Values estimated by a neural network for materials that may not exist

Calculations on MoSSe monolayer (Se side down) contacted by PdTe2 with ML-r²SCAN+rVV10 yield an unrelaxed W_sep of 0.30 J/m^2.
Calculations on monolayer HfS2 on Ir(110) with ML-r²SCAN+rVV10 with HSE06 band edges (remark: this method failed a lab check) yield an Ec − EF at the interface of 0.60 eV.
With an ML model of the study of a defect (r²SCAN, against HSE06's band edges), we obtain for the K interstitial in ordered Mg0.125Zn0.875O in No. 8 (remark: further charges may be stable) a defect formation energy E_f (EF at midgap, most favorable chemical potentials) of 2.97 eV.
With ML-r²SCAN+U+rVV10, we obtain for FeSe3Cu7Br in P21/c a me* of 0.57 mₑ.
With ML-r²SCAN, we obtain for Ca2GaSiIr4Pt4 in No. 166 a ħω_p of 3.05 eV.
Calculations on a neutral N vacancy in Ba3ZnSN2 in P4/mmm (N-rich) with ML-r²SCAN yield a formation energy of 1.01 eV.
Calculations on a film of crystalline AgNi on a-ZrO2 with ML-r²SCAN (remark: a learned potential made the glass) yield a rigid work of separation of 1.00 J/m^2.
With ML-HSE06, we obtain for Hg12Nb2Cs7GeP29 in No. 40 a predicted band gap of 1.19 eV.
Calculations on ScAl3C3 in Pnma with ML-HSE06 yield a predicted band gap of 0.85 eV.
With ML-HSE06+D3, we obtain for MgAl2Te4 in I4/m a predicted band gap of 2.43 eV.
Calculations on BiSrF5 in No. 15 with ML-r²SCAN yield a predicted band gap of 5.08 eV.
Calculations on Cu4Mn3WO8 in R-3m with ML-HSE06 yield a predicted band gap of 1.28 eV.
With ML-HSE06, we obtain for U5Cs12I18Cl12 in No. 12 a predicted band gap of 1.58 eV.
Calculations on amorphous Co67Ti19Y14 oxide with ML-r²SCAN (remark: a learned potential made the glass) yield an ε(0) of 17.5.
With ML-r²SCAN with hybrid band edges, we obtain for an a-Hf0.9Sc0.1O1.95 gate dielectric on Ge (remark: a learned potential made the glass; this method failed a lab check) a band offset CBM(Hf0.9Sc0.1O1.95) − CBM(Ge) of 2.71 eV.
Calculations on Tl6Ag3Ta2SbTe12 in Fddd with ML-r²SCAN+rVV10 yield an E_f of -0.27 eV/atom.
Calculations on zirconium nitride in No. 15 with ML-r²SCAN yield a ħω_p of 7.03 eV.
With ML-r²SCAN+D4, we obtain for Cu2BiSbS4 (111) in No. 8 a specific surface energy of 0.41 J/m^2.
With ML-r²SCAN, we obtain for Sn2CaSe2O6Cl2 (010) in No. 64 an E_vac − E_VBM of 6.47 eV.
Calculations on a neutral O vacancy in Ba2SrV2O8 in R-3m (O-rich) with ML-r²SCAN yield a formation energy of 5.54 eV.
With an ML model of a dielectric-dependent hybrid with spin–orbit coupling, we obtain for Ba0.5Sr0.5HfO3/LaGa0.5Y0.5O3 on CaZrO3(001) (remark: this method failed a lab check) a band offset CBM(LaGa0.5Y0.5O3) − CBM(Ba0.5Sr0.5HfO3) of 1.26 eV.
Calculations on a film of ScZn on a-ZrO2 with ML-r²SCAN (remark: a learned potential made the glass) yield a rigid work of separation of 3.88 J/m^2.
Calculations on a hexagonal WN (0001)/rutile IrO2 (101) stack, fit 4 with ML-r²SCAN+rVV10 (remark: this method failed a lab check) yield an interfacial work of separation of 5.56 J/m^2.
Calculations on Ta3PaEu4O16 in No. 5 with ML-HSE06 yield a predicted band gap of 3.17 eV.